Predictions of a model fitted to DFT for known or invented materials (not calculations):

[ML-HSE06] C9H8Cl2O (P2_1/c): static k value = 3.83
[ML-r2SCAN] strontium zinc tantalum oxide SrZnTa2O7 (P3_221): static k value = 30.9
[ML-PBE0] strontium zinc copper oxide SrZnCu10O10 (P2_1/c): static k value = 11.2
[ML-r2SCAN and r2SCAN+rVV10] Zn3In6Ge6Se9S13 (Pccm): static k value = 10.5
[ML-r2SCAN] InAlF6 (Fm-3m): static k value = 5.03
[ML-B3LYP] KAu(IO3)4 (P1): static k value = 9.1
[ML-PBEsol+U] GdNbO3 (R-3): static k value = 17.7
[ML-r2SCAN and r2SCAN+rVV10] CsTmSiSe3S (P2): static k value = 8.8
[ML-r2SCAN and r2SCAN+rVV10] C3H4AgO3 (R3): static k value = 4.71
[ML-r2SCAN+rVV10 and HSE06] NiV2Br12 (P-1): static k value = 9.9
[ML-r2SCAN] yttrium scandium aluminum sulfide Y2ScAlS6 (R3): static k value = 17.7
[ML-r2SCAN+rVV10] BaCd2SiAg4S7 (P-1): static k value = 13.0
[ML-r2SCANh] Sr2TiO4 (distrontium titanate) (Pnma): static k value = 8.8
[ML-r2SCAN+U+rVV10, with HSE06's ε∞] Sr3WO7 (Cmcm): static k value = 28.4
[ML-r2SCAN] AgNbO2F2 (R-3): static k value = 14.7
[ML-r2SCAN+rVV10 and PBEsol+U] lanthanum magnesium indium antimonide LaMg6InSb6 (P1): static k value = 21.5
[ML-HSE06] Sr2ZrSnSi2O10 (Pna2_1): static k value = 12.6
[ML-r2SCAN and r2SCAN+rVV10] BSe (P-3m1): static k value = 7.0
[ML-r2SCAN and r2SCAN+rVV10] La2GeTe4 (C2/m): static k value = 43.2
[ML-r2SCANh] hafnium tantalum oxide Hf2Ta2O9 (Amm2): static k value = 32.7
[ML-r2SCAN] SnGe2As6O15 (Cmcm): static k value = 10.5
[ML-r2SCAN] BaLaW2ON5 (P-1): static k value = 24.7
[ML-r2SCAN] KBa2ReO6 (Fm-3m): static k value = 23.2
[ML-r2SCAN and r2SCAN+rVV10] SnHPO3 (stannous phosphite) (Cc): static k value = 9.2
[ML-r2SCAN] CaZn3S4 (P-43m): static k value = 8.8
[ML-r2SCAN] MgBe2P2 (P-3m1): static k value = 16.2
[ML-r2SCAN] C12H16N2O4S (C2): static k value = 3.77
[ML-r2SCAN] Li8Mg2SnTe4S4 (P6_3mc): static k value = 7.8
[ML-r2SCAN] melilite-type Er2Be2GeO7: static k value = 12.2
[ML-r2SCAN+rVV10 and HSE06] Cs2BaGd2Sn4S13 (Cc): static k value = 10.3
[ML-r2SCAN] potassium actinium hafnium oxide KAcHfO4 (I4mm): static k value = 26.6
[ML-r2SCAN and HSE06] Er2Hf2O7 (R3c): static k value = 26.5